Surrogate-model predictions

Formula & Functional & Remark & Work of separation [J/m2] \\
\hline
P-4m2 HgCdTe2(001) [zincblende (100)] on F-43m ScPdSb(110) & surrogate r2SCAN+rVV10 & - & 1.1 \\
Sr(111) on SrF2(111) (fluorite structure) & surrogate r2SCAN+rVV10 & this method failed a lab check: a work of adhesion's change between two substrates & 0.49 \\